ML estimates for known or invented materials:

When the (Te_Po + Po_Te) defect complex in PoTe15O48 in #148 (charge: 0) is calculated with ML-r²SCAN, the antisite pair formation energy (nearby sites) is 0.6 eV.
We ran ML-r²SCAN on Ti and W on each other's sites in W3TiC in R-3m (charge: 0) and found that its antisite pair formation energy (nearby sites) is -0.1 eV.
We ran ML-r²SCAN+rVV10 on the (Ag_Ga + Ga_Ag) defect complex in gallium silver telluride (GaAg2Te2) in #62 (charge: 0) and found that its antisite pair formation energy (nearby sites) is 0.7 eV.
We ran ML-r²SCAN on the (Ge_Pt + Pt_Ge) defect complex in palladium platinum germanide (Pd2PtGe) in #225 (charge: 0) and found that its antisite pair formation energy (nearby sites) is 1.0 eV.
When the (Pt_Sc + Sc_Pt) defect complex in Y3Sc7Pt4 intermetallic in #12 (charge: 0) is calculated with ML-r²SCAN, the antisite pair formation energy (nearby sites) is 2.0 eV.
When the (Al_Cr + Cr_Al) defect complex in lanthanum aluminum chromium sulfide (La3AlCrS7) in #173 (charge: 0) is calculated with ML-r²SCAN, the antisite pair formation energy (nearby sites) is 1.2 eV.
When As and Er on each other's sites in Er3As4Se5 in P2/m (charge: 0) is calculated with ML-r²SCAN, the antisite pair formation energy (nearby sites) is 2.5 eV.
We ran ML-r²SCAN on the (Al_Hf + Hf_Al) defect complex in Hf2Ni3Al intermetallic in #194 (charge: 0) and found that its antisite pair formation energy (nearby sites) is 1.1 eV.
When Ru and Mo on each other's sites in RuMo2Te4 in P1 (charge: 0) is calculated with ML-r²SCAN+rVV10, the antisite pair formation energy (nearby sites) is 1.4 eV.
When the (F_Al + Al_F) defect complex in aluminum fluoride (Al3F11) in #141 (charge: 0) is calculated with ML-r²SCAN, the antisite pair formation energy (nearby sites) is 8.3 eV.
We ran ML-r²SCAN on the (Ga_Sn + Sn_Ga) defect complex in Zn4GaSn intermetallic in #162 (charge: 0) and found that its antisite pair formation energy (nearby sites) is 0.0 eV.
We ran ML-r²SCAN+rVV10 on the (Ru_S + S_Ru) defect complex in nickel ruthenium sulfide (NiRuS4) in #14 (charge: 0) and found that its antisite pair formation energy (nearby sites) is 5.1 eV.
When Pd and Sn on each other's sites in La2SnSbPd8 in P-3m1 (charge: 0) is calculated with ML-r²SCAN, the antisite pair formation energy (nearby sites) is 1.2 eV.
We ran ML-r²SCAN on Cr and La on each other's sites in LaCrS3 in Pnma (charge: 0) and found that its antisite pair formation energy (nearby sites) is 3.9 eV.
When the (Al_Sn + Sn_Al) defect complex in Y3AuAl3Sn2 intermetallic in #189 (charge: 0) is calculated with ML-r²SCAN, the antisite pair formation energy (nearby sites) is 0.5 eV.
When the (Al_N + N_Al) defect complex in Al17O21N3 in #1 (charge: 0) is calculated with ML-r²SCAN, the antisite pair formation energy (nearby sites) is 10.9 eV.
We ran ML-r²SCAN on Y and Ir on each other's sites in Y3IrSn3 in C2/m (charge: 0) and found that its antisite pair formation energy (nearby sites) is 3.0 eV.
We ran ML-r²SCAN on the (Pt_Ge + Ge_Pt) defect complex in YPt4GeP2 in #129 (charge: 0) and found that its antisite pair formation energy (nearby sites) is 1.7 eV.
We ran ML-r²SCAN on the interchange of one V atom and one Pd atom in palladium vanadium oxide (Pd2V8O15) in #143 (charge: 0) and found that its antisite pair formation energy (nearby sites) is 1.6 eV.
We ran ML-r²SCAN+rVV10 on Pt and S on each other's sites in PtS2 in R-3m (charge: 0) and found that its antisite pair formation energy (nearby sites) is 3.5 eV.
When the (Bi_Th + Th_Bi) defect complex in ThBi intermetallic in #225 (charge: 0) is calculated with ML-r²SCAN+rVV10, the antisite pair formation energy (nearby sites) is 5.1 eV.
We ran ML-r²SCAN on La and Nb on each other's sites in LaNbO4 in P21/c (charge: 0) and found that its antisite pair formation energy (nearby sites) is 2.8 eV.
We ran ML-r²SCAN on the (Ge_Zr + Zr_Ge) defect complex in Zr3GeO8 in #121 (charge: 0) and found that its antisite pair formation energy (nearby sites) is 1.3 eV.
We ran ML-r²SCAN on V and B on each other's sites in GeV(BO3)2 in R-3 (charge: 0) and found that its antisite pair formation energy (nearby sites) is 3.4 eV.
When Pd and Si on each other's sites in CePdSi in I41md (charge: 0) is calculated with ML-r²SCAN, the antisite pair formation energy (nearby sites) is 0.6 eV.
We ran ML-r²SCAN on the (Nb_Ag + Ag_Nb) defect complex in Nb2Ag3 intermetallic in #71 (charge: 0) and found that its antisite pair formation energy (nearby sites) is 1.2 eV.
We ran ML-r²SCAN on the (Pt_Sc + Sc_Pt) defect complex in scandium platinum germanide (Sc3Pt4Ge4) in #71 (charge: 0) and found that its antisite pair formation energy (nearby sites) is 2.5 eV.
We ran ML-r²SCAN+rVV10 on Cd and Zn on each other's sites in CdZnS2 in Cm (charge: 0) and found that its antisite pair formation energy (nearby sites) is -0.1 eV.
When Zn and Be on each other's sites in Zn4BeS5 in I-4m2 (charge: 0) is calculated with ML-r²SCAN+rVV10, the antisite pair formation energy (nearby sites) is -0.1 eV.
When the (Mg_Pt + Pt_Mg) defect complex in Mg12Ti12In3Sn3Pt2 in #6 (charge: 0) is calculated with ML-r²SCAN, the antisite pair formation energy (nearby sites) is 1.1 eV.
When the (Mn_Tm + Tm_Mn) defect complex in TmMn2 intermetallic in #194 (charge: 0) is calculated with ML-r²SCAN, the antisite pair formation energy (nearby sites) is 1.9 eV.
When the (Sn_Al + Al_Sn) defect complex in aluminum tin sulfide (Al2SnS4) in #66 (charge: 0) is calculated with ML-r²SCAN, the antisite pair formation energy (nearby sites) is 1.7 eV.